orthorhombic SrZrO$_3$ (001)/cubic Y$_2$Ti$_2$O$_7$ (110) by ML-r2SCAN+rVV10 with HSE06 band edges → valence band offset (SrZrO$_3$ relative to Y$_2$Ti$_2$O$_7$) 0.07 eV